ML estimates

| crystal | space group | theory | result |
|---|---|---|---|
| Ra₄Sr₂Y₂Sc₄O₁₅ | P2/c, monoclinic | ML-HSE06 | optical dielectric constant 3.85 |
| CdZnSiS₄ | I4̄, tetragonal | ML-r2SCAN | optical dielectric constant calculated with r2SCAN 5.11 |
| Al2AsSe2 | C2/m | ML-r²SCAN and r²SCAN+rVV10 | optical dielectric constant 6.67 |
| ordered Mg₀.₅Zn₀.₅Te₀.₂₅S₀.₇₅ | C2, monoclinic | ML-HSEsol | optical dielectric constant 4.90 |
| Cu₂HgSiSe₃S | Cm, monoclinic | ML-r²SCAN and r²SCAN+rVV10 | optical dielectric constant 10.2 |
| ZnAs₂ | P4₁2₁2, tetragonal | ML-HSE06+D3 | optical dielectric constant 10.1 |
| Cs₂Mg₃SnP₄ | Cm, monoclinic | ML-HSEsol | optical dielectric constant 6.44 |
| SrCaOTe | Pm, monoclinic | ML-r2SCAN | optical dielectric constant 4.74 |